Approximate values from a learned model (not first-principles results)

When SrCu$_4$Al$_4$ [I4/m] is calculated with ML-r2SCAN, the elastic tensor component C$_{44}$ is 54.6 GPa.
We ran ML-r2SCAN+rVV10 on C16H8Cl3Cu2N4S4Se4 [P-1] and found that its bulk modulus under hydrostatic loading is 15 GPa.
We ran ML-r2SCAN on Ti$_6$ThAl$_2$ [P-1] and found that its dielectric loss factor ε″ at 633 nm wavelength is 25.0.
When Ag$_2$Pt$_5$Ga$_4$ [Fmmm] is calculated with ML-r2SCAN, the lowest plasmon energy is 14.7 eV.
We ran ML-r2SCAN+U on Zn$_2$Al$_6$O$_{11}$ [P1] and found that its predicted minimum direct band gap is 4.76 eV.
When Sc$_3$MgGa$_2$ [P-3m1] is calculated with ML-r2SCAN, the Poisson's ratio ν is 0.262.
We ran ML-r2SCAN on SrPdZn$_2$In [Imm2] and found that its electronic density of states at the Fermi level N(E$_F$) is 0.460 per eV per atom.
When Ho$_3$MgFe$_4$Rh$_8$ [Cmmm] is calculated with ML-r2SCAN, the E$_{coh}$ is 5.34 eV/atom.